Estimates, from a fitted model

MgCd2HgO4 (I-42m) exhibits an ML-estimated lattice constant a of 4.39 Å.